Estimated by a model fitted to DFT

| Formula | Case | Theory | Binding energy (positive if they attract) (C_Hf(+2) + F_O(+1) → C_Hf–F_O(+3)) [eV] |
|---|---|---|---|
| baddeleyite-type hafnium oxide | F_O–C_Hf pair | ML-estimated HSE06 | 0.38 |